# A fitted model's guesses for possibly hypothetical materials

RbHgIrF6 in P312 (at 300 K) was studied in ML-DFT-r2SCAN, where its lattice thermal diffusivity equals 0.48 mm²/s. P63/mmc V2AlC(10-10) on Pa-3 RuS2(100) was studied in ML-r2SCAN+rVV10, where its shortest distance across equals 2.19 Å. Within ML-DFT-r2SCAN, Ti6RhGa in Pm-3 is found to have a permittivity at 633 nm (ε2) of 23.4. Within ML-DFT-r2SCAN, Ag3IrF6 in P2_1/c is found to have a distance to the next conduction band of 1.55 eV.